Values estimated by a neural network for real and hypothetical materials (not calculations).

crystal	symmetry	method	static dielectric constant
SrBi₂O(BO₃)₂	Ccce	ML-r2SCAN	21
Zn₃MnO₄	P3m1	ML-r²SCAN, with HSE06's ε∞	9
La₂W₂O₇(TeO₃)₂	P4/mmm	ML-r2SCAN	15
MgGaAlS₄	Pnma	ML-r²SCAN+rVV10	9
Sr₂PaAs₃	Immm	ML-r²SCAN+rVV10	29
LaZrF₇	P2₁	ML-r2SCAN	8
La2O2(MoO4)	C2/c	ML-HSE06	17
CsH	Fm3̄m	ML-r²SCAN and r²SCAN+rVV10	9
RbCaVO4	R-3m	ML-r²SCANh	9
CsNa₃TiO₄	P1̄	ML-r2SCAN	8
MgAl₃GeN₅	P4̄2₁m	ML-r2SCAN	8
Mg₂CrNb₂O₈	C2/c	ML-r²SCAN+U, with HSE06's ε∞	16